IIRC the ML-estimated second-order elastic constant C12 of Zn2NF is around 100 GPa.
IIRC the ML-estimated second-order elastic constant C12 of F10Sn3Zn is around 22.2 GPa.